Values estimated by a neural network for real and hypothetical materials (not first-principles results):

[ML-HSE06+SOC] Zn0.75Cd0.25S0.5Te0.5/In0.375Al0.1875Ga0.4375Sb, strained to ZnSe (110) (remark: this method failed a lab check): Ev(Zn0.75Cd0.25S0.5Te0.5) - Ev(In0.375Al0.1875Ga0.4375Sb) = -1.56 eV
[ML-HSE06+SOC] In0.125Al0.4375Ga0.4375As/Ga0.8125Al0.1875Sb, strained to InAs0.4375P0.5625 (001) (remark: this method failed a lab check): Ev(In0.125Al0.4375Ga0.4375As) - Ev(Al0.1875Ga0.8125Sb) = -0.71 eV
[ML-HSE06+SOC] Al0.125Ga0.875N/In0.375Al0.625N on AlN(0001) (remark: this method failed a lab check): Ev(Al0.125Ga0.875N) - Ev(In0.375Al0.625N) = -0.22 eV
[ML-HSE06+SOC] In0.1875Al0.125Ga0.6875As0.875Sb0.125/GaP0.125As0.875, strained to Zn0.875Mg0.125S (110) (remark: this method failed a lab check): Ev(In0.1875Al0.125Ga0.6875As0.875Sb0.125) - Ev(GaAs0.875P0.125) = 0.35 eV
[ML-HSE06+SOC] Ge0.21875Si0.78125/Si0.875Ge0.0625Sn0.0625, strained to Si0.5Ge0.5 (001) (remark: this method failed a lab check): Ev(Si0.78125Ge0.21875) - Ev(Si0.875Ge0.0625Sn0.0625) = 0.00 eV
[ML-HSE06+SOC] Mg0.5Hg0.5Se/In0.5Al0.5As0.75P0.25, strained to ZnTe (001) (remark: this method failed a lab check): Ev(Hg0.5Mg0.5Se) - Ev(In0.5Al0.5As0.75P0.25) = -0.62 eV
[ML-HSE06+SOC] In0.8125Al0.125Ga0.0625As/GaSb0.875As0.125, strained to Al0.8125Ga0.1875Sb (001) (remark: this method failed a lab check): Ev(In0.8125Al0.125Ga0.0625As) - Ev(GaAs0.125Sb0.875) = -0.52 eV
[ML-HSE06+SOC] Zn0.625Cd0.375S/Hg0.0625Zn0.9375S0.6875Te0.3125 on GaAs(001) (remark: this method failed a lab check): Ev(Zn0.625Cd0.375S) - Ev(Hg0.0625Zn0.9375S0.6875Te0.3125) = -0.94 eV
[ML-HSE06+SOC] Ga0.0625In0.9375As/Ga0.3125Al0.6875Sb, strained to GaSb (110) (remark: this method failed a lab check): Ev(In0.9375Ga0.0625As) - Ev(Al0.6875Ga0.3125Sb) = -0.34 eV
[ML-HSE06+SOC] In0.1875Al0.3125Ga0.5Sb/Al0.9375In0.0625As, strained to GaSb (001) (remark: this method failed a lab check): Ev(In0.1875Al0.3125Ga0.5Sb) - Ev(In0.0625Al0.9375As) = 0.74 eV
[ML-HSE06+SOC] In0.125Ga0.875As0.625Sb0.375/AlSb0.6875As0.3125, strained to InP (110) (remark: this method failed a lab check): Ev(In0.125Ga0.875As0.625Sb0.375) - Ev(AlAs0.3125Sb0.6875) = 0.16 eV
[ML-HSE06+SOC] In0.5625Al0.4375As0.3125Sb0.6875/ZnTe0.1875Se0.8125, strained to GaSb (001) (remark: this method failed a lab check): Ev(In0.5625Al0.4375As0.3125Sb0.6875) - Ev(ZnSe0.8125Te0.1875) = 0.76 eV
[ML-HSE06+SOC] Ga0.0625In0.9375As/In0.5Al0.5As0.9375Sb0.0625, strained to In0.375Al0.625As (001) (remark: this method failed a lab check): Ev(In0.9375Ga0.0625As) - Ev(In0.5Al0.5As0.9375Sb0.0625) = 0.29 eV
[ML-HSE06+SOC] GaP0.875As0.125/ZnTe0.1875Se0.8125, strained to Si0.5Ge0.5 (001) (remark: this method failed a lab check): Ev(GaAs0.125P0.875) - Ev(ZnSe0.8125Te0.1875) = 0.15 eV
[ML-HSE06+SOC] Si0.90625Ge0.09375/Si0.21875Ge0.65625Sn0.125 on As(001) (remark: this method failed a lab check): Ev(Si0.90625Ge0.09375) - Ev(Si0.21875Ge0.65625Sn0.125) = -0.62 eV
[ML-HSE06+SOC] Si0.34375Ge0.65625/Si0.03125Ge0.96875 on Si0.375Ge0.625(001) (remark: this method failed a lab check): Ev(Si0.34375Ge0.65625) - Ev(Si0.03125Ge0.96875) = -0.32 eV
[ML-HSE06+SOC] AlP0.625As0.375/Ga0.0625In0.9375P, strained to InP (001) (remark: this method failed a lab check): Ev(AlAs0.375P0.625) - Ev(In0.9375Ga0.0625P) = -0.05 eV
[ML-HSE06+SOC] Mg0.375Hg0.625Te/Hg0.5Mg0.5S0.25Te0.75, strained to MgTe (001) (remark: this method failed a lab check): Ev(Hg0.625Mg0.375Te) - Ev(Hg0.5Mg0.5S0.25Te0.75) = 0.24 eV
[ML-HSE06+SOC] Ga0.625Al0.375As/Al0.8125Ga0.1875As0.3125Sb0.6875, strained to In0.125Ga0.875As (001) (remark: this method failed a lab check): Ev(Al0.375Ga0.625As) - Ev(Al0.8125Ga0.1875As0.3125Sb0.6875) = -0.66 eV
[ML-HSE06+SOC] GaSb/Al0.3125In0.6875As, strained to InP (110) (remark: this method failed a lab check): Ev(GaSb) - Ev(In0.6875Al0.3125As) = 0.99 eV
[ML-HSE06+SOC] In0.5Ga0.5As0.8125P0.1875/In0.6875Al0.3125As0.75P0.25 on GaSb(001) (remark: this method failed a lab check): Ev(In0.5Ga0.5As0.8125P0.1875) - Ev(In0.6875Al0.3125As0.75P0.25) = 0.23 eV
[ML-HSE06+SOC] Hg0.25Cd0.5625Mg0.1875S/In0.25Ga0.75As0.375P0.625 on GaAs(110) (remark: this method failed a lab check): Ev(Hg0.25Cd0.5625Mg0.1875S) - Ev(In0.25Ga0.75As0.375P0.625) = -0.98 eV
[ML-HSE06+SOC] InP/AlSb0.6875As0.3125, strained to In0.375Ga0.625As (001) (remark: this method failed a lab check): Ev(InP) - Ev(AlAs0.3125Sb0.6875) = -0.71 eV
[ML-HSE06+SOC] Hg0.3125Zn0.6875S0.625Se0.375/In0.5Al0.25Ga0.25As0.25P0.75, strained to Ge (110) (remark: this method failed a lab check): Ev(Hg0.3125Zn0.6875S0.625Se0.375) - Ev(In0.5Al0.25Ga0.25As0.25P0.75) = -0.51 eV